# A fitted model's guesses

ML-r2SCAN with HSE06 band edges predicts that WIr on Si(001), with segregated Er (remark: this method failed a lab check; 4f levels left out) has a Schottky barrier to the conduction band of 0.48 eV.
ML-r2SCAN+rVV10 gives monolayer MoTe2 on IrO2(110) an unrelaxed work of separation W_sep of 0.55 J m-2.
ML-r2SCAN+rVV10 with HSE06 band edges gives the Pt(111)/monolayer PdSe2 contact (remark: this method failed a lab check) a Schottky barrier to the conduction band of 1.05 eV.
ML-r2SCAN+rVV10 predicts that HfZrOxNy glass (Hf:Zr = 83:17, O:N = 51:49) (remark: a learned potential made the glass) has a mass density ρ_m of 9.35 g/cm³.
ML-r2SCAN with HSE06 band edges gives Co on Ir's site in IrSbTe (P21/c) (in the growth that favours it most) (remark: further charges may be stable) a ΔH_f (E_F = E_VBM + E_g/2) of 0.85 eV.
ML-r2SCAN+rVV10 predicts that Fr2S (Fm-3m) has a hole effective mass m_p* of 2.55 m₀.
ML-r2SCAN+rVV10 gives a neutral vacant Se site in SiSb4Se4 (#164) (Se-rich growth conditions) an energy of formation of 1.56 eV.
ML-HSE06 gives Sr(SCN)2 (strontium thiocyanate) (#15) an electronic dielectric constant of 3.16.
ML-r²SCAN gives the a-ZrO2–Ru3N interface (remark: a learned potential made the glass; this method failed a lab check) a gate electrode EWF of 4.42 eV.
ML-r²SCAN gives non-crystalline Nb0.8Si0.05B0.1P0.05 (remark: a learned potential made the glass) an energy of formation ΔE_f of -0.15 eV/atom.
ML-r2SCAN with HSE06 band edges gives substitutional Mg on the Cu site in ScCuSrSe3 (#11) (remark: further charges may be stable) a (0/1+) donor level above the valence band of 1.26 eV.
ML-r2SCAN+rVV10 predicts that YPSe (#62) has a hole effective mass m_p* of 0.69 m₀.